# Estimates from a network trained on simulations for possibly hypothetical materials (not calculations)

Ti4Ga5GeW9 [P-1]
functional: ML-r2SCAN meta-GGA
predicted band gap: 0.00 eV

CaTiSi2O7 [No. 5], O interstitial
functional: ML-r²SCAN with HSE06 band edges
remark: further charges may be stable
(0/1−) CTL above the VBM: 2.75 eV